Rough figures, taken from calculations and perturbed at random.

At the approximate r2SCAN level, the E_seg (from bulk Ge) for Br_i at the GaAs/Ge(110) heterointerface (1.46×10¹⁴ per cm²) (remark: another sort of site lies lower) is about -0.39 eV.
[approximate HSE06] The segregation energy from bulk GaAs for substitutional Sb on the As site at the Al0.5Ga0.5As/GaAs(001) interface (1.56×10¹⁴ per cm²) is 0.1 eV.
The approximate r2SCAN result for the E_seg (from bulk Ge) of substitutional Sb on Ge or Si sites at the Ge/Si(001) interface (1.69×10¹⁴ per cm²) is about -0.08 eV.
[approximate r2SCAN] The segregation energy from bulk Si0.75Ge0.25 for Cl in an interfacial interstitial site of the Si-on-Si0.75Ge0.25(001) heterostructure (0.83×10¹⁴ per cm²) (remark: the alloy is an ordered stand-in) is about -0.02 eV.
With approximate r2SCAN, the E_seg (from bulk Si) for C in place of Ge or Si at the interface of Si on Si0.75Ge0.25(001) (0.41×10¹⁴ per cm²) (remark: the alloy is an ordered stand-in) is -0.19 eV.
Here the segregation energy from bulk GaAs for substitutional C on the As site at the Al0.5Ga0.5As/GaAs(001) interface (1.56×10¹⁴ per cm²) is given by approximate r2SCAN as -0.23 eV.
The E_seg (from bulk Si) obtained with approximate r2SCAN for B_Ge or B_Si at the Si0.75Ge0.25/Si(110) interface (1.19×10¹⁴ per cm²) (remark: the alloy is an ordered stand-in) is -0.13 eV.
System: Fe in place of Ga or In at the interface of In0.5Ga0.5As on InP(001) (1.43×10¹⁴ per cm²); functional: approximate HSE06; segregation energy from bulk In0.5Ga0.5As: -0.06 eV.
For the E_seg (from bulk Si) of Be_Si at the GaP/Si(001) heterointerface (0.84×10¹⁴ per cm²), approximate r2SCAN yields about -1.4 eV.
